compound, symmetry, system, theory, result
Sn1 Zn1 (11-22), No. 194, -, "ML-BEEF-vdW, on RPBE's structures", adsorption energy of H by BEEF-vdW 0.41 eV
Ga3 Ir1 Mn51 Zr10 (001), No. 63, -, ML-DFT (r2SCAN), adsorption energy of OH by r2SCAN -1.96 eV
Rh3 Sb2 (010), No. 72, -, ML-DFT (r2SCAN), adsorption energy of N by r2SCAN 0.95 eV
Ba1 Hf1 P2 (10-14), No. 166, -, ML-DFT (r2SCAN), adsorption energy of O by r2SCAN -0.48 eV
Ti3Ir4Al8, Fm-3m, (110) surface, ML-RPBE, adsorption energy of N by RPBE -1.95 eV
LaRhCu, Pnma, (101) surface, ML-RPBE, adsorption energy of H by RPBE -0.51 eV
Li3Si, Fm-3m, (111) surface, ML-RPBE, adsorption energy of H by RPBE -0.34 eV
Ag1 Pd1 Se3 (131), No. 12, -, an ML model of the study of adsorption in HSE06 (starting from r2SCAN's structures), adsorption energy of H by HSE06 -0.17 eV
Ge1 Pd2 (001), No. 62, -, ML-DFT (r2SCAN), adsorption energy of CO by r2SCAN -1.15 eV
Co1 S4 Sc5 (001), No. 87, -, ML-DFT (r2SCAN), adsorption energy of N by r2SCAN -1.39 eV
As4 Sn1 Ti2 (001), No. 63, -, ML-RPBE, adsorption energy of H by RPBE 0.08 eV
Ag3 Ge2 S4 (010), No. 15, -, ML-DFT (r2SCAN), adsorption energy of S by r2SCAN 0.19 eV
C1 Mg2 O1 Ti4 Zr2 (110), No. 123, -, ML-DFT (r2SCAN), adsorption energy of H by r2SCAN -1.15 eV
N1 P3 Ti4 (01-18), No. 166, -, ML-RPBE, adsorption energy of H by RPBE -0.14 eV
Cu2Pt3, R-3m, (10-11) surface, ML-DFT (r2SCAN), adsorption energy of S by r2SCAN -1.73 eV
Ba1 Bi26 O5 Ti10 (100), No. 139, -, ML-RPBE, adsorption energy of H by RPBE -0.01 eV